# Estimates from a network trained on simulations for possibly hypothetical materials

ML-r²SCAN run on Ge2Bi3Au4 (C2/c, #15) finished: mean linear thermal expansion at 300 K = 16 ppm/K
ML-r2SCAN+U run on SnVO4 (Pm, #6) finished: predicted band gap = 0.9 eV